Learned estimates of DFT results for materials that may not exist (not first-principles results):

O-terminated diamond(001) contacted by FeGe by ML-r²SCAN -> energy per unit interface area -1.19 J/m2
N-terminated diamond(001) contacted by Zr2Rh by ML-r²SCAN -> energy per unit interface area 1.27 J/m2
AlAs(001) contacted by NiAl by ML-r²SCAN -> energy per unit interface area 1.41 J/m2
BAs(110) contacted by TiNi3 by ML-r²SCAN -> energy per unit interface area 1.43 J/m2
Si(001) contacted by BeCu, with La segregated at the interface by ML-r²SCAN -> energy per unit interface area 0.93 J/m2
AlGaN2(0001) contacted by Pd3Sn by ML-r²SCAN -> energy per unit interface area 1.50 J/m2
O-terminated diamond(110) contacted by ErS by ML-r²SCAN -> energy per unit interface area -3.48 J/m2
AlP(110) contacted by Ni3Ge by ML-r²SCAN -> energy per unit interface area 0.99 J/m2
diamond(111) contacted by AuCu by ML-r²SCAN -> energy per unit interface area 4.02 J/m2
c-BN(001) contacted by TiAl by ML-r²SCAN -> energy per unit interface area 2.13 J/m2
Yb3Si5 on diamond(110) by ML-r²SCAN -> energy per unit interface area 4.15 J/m2
β-Ga2O3(100) contacted by Ti2Pd by ML-r²SCAN -> energy per unit interface area -2.91 J/m2
CoGa on O-terminated diamond(110) by ML-r²SCAN -> energy per unit interface area 0.25 J/m2
ZrAg on ZnO(0001) by ML-r²SCAN -> energy per unit interface area -3.28 J/m2
IrSn2 on Si(001) by ML-r²SCAN -> energy per unit interface area 0.66 J/m2
RhSn on diamond(001) by ML-r²SCAN -> energy per unit interface area 4.47 J/m2